Estimates, from a fitted model

Columns: ML-estimated refractive index; ML-estimated characteristic Debye temperature [K]; ML-estimated bulk modulus [GPa]
Al1 H1 O6 Sn2 = 1.89 561 160
ErOBr = 2.00 230 45
Ce0.4Sm0.6O1.8 (space group Ia-3) = 2.15 410 150
N1 Na1 O1 Ti1 = 2.45 510 100
(NH4)2Ba2(STe4)3 = 3.07 164 20
BaRu0.63Mn0.37O3 = 2.69 353 120
Rb2Hg3Cl8 = 1.74 126 16
Al1 Ge1 Na1 O4 = 1.57 430 57